Estimated by a model fitted to DFT

ML-estimated HSE predicts that Fe(i) migration in zircon-type ZrSiO4 (2+ charge state) has a migration barrier of 0.51 eV. ML-predicted HSE predicts that Cu(i) migration in orthorhombic Si2N2O (2+ charge state) has a migration barrier of 0.42 eV. surrogate HSE gives Si(i) migration in Ge (2- charge state) a migration barrier of 0.81 eV. ML-estimated r²SCAN predicts that C(i) migration in zinc telluride ZnTe (2- charge state) has a migration barrier of 0.83 eV. surrogate HSE predicts that Hf(i) migration in bixbyite In2O3 (2+ charge state) has a migration barrier of 1.95 eV. ML-predicted r²SCAN gives interstitial vanadium diffusion in β-Ga2O3 (2+ charge state) a migration barrier of 0.82 eV. estimated HSE predicts that Pd(i) migration in orthorhombic YF3 (2+ charge state) has a migration barrier of 1.79 eV. ML-estimated HSE predicts that Lu migration by the interstitial mechanism in TiO2 (space group I41/amd) (anatase, charge +3) has a migration barrier of 1.61 eV.